Task: estimate the ML-r2SCAN+rVV10 result for KCl(100) deposited on Cu<sub>2</sub>HgSiSe<sub>4</sub>(010).
Answer: interfacial dipole -0.70 eV

Task: estimate the ML-r²SCAN result for amorphous Fe-C-B alloy (11 at.% C and 7 at.% B, balance Fe) (remark: a learned potential made the glass).
Answer: average bond length d<sub>avg</sub> 2.490 Å

Q: What does ML-r²SCAN give for tetragonal Cd<sub>2</sub>P<sub>4</sub>SiSn in I-4?
A: The largest longitudinal piezoelectric voltage constant is 12 mV m/N.

Task: estimate the ML-r2SCAN + spin-orbit coupling result for YTa3O9 in Pm.
Answer: linear spin-splitting coefficient of the conduction band 0.1690 eV Å

Q: What does ML-r²SCAN give for tetragonal Pt<sub>3</sub>YZr<sub>2</sub> in P4/mmm?
A: The second-order elastic constant C<sub>33</sub> is 197 GPa.

Q: What does ML-r2SCAN+rVV10 give for monoclinic Ga<sub>4</sub>Hg<sub>6</sub>Se<sub>6</sub>Te<sub>3</sub> in P2<sub>1</sub>?
A: The bulk modulus of elasticity is 31 GPa.

Q: What does ML-r²SCAN give for monoclinic NiPt<sub>2</sub>Te<sub>4</sub> in C2/m?
A: The √⟨v_F²⟩ is 5.31 ×10⁵ m/s.

Task: estimate the ML-r²SCAN result for hexagonal AlCa<sub>3</sub>Li<sub>3</sub>N<sub>4</sub> in P6<sub>3</sub>mc.
Answer: max. longitudinal piezo coefficient e 0.48 C/m2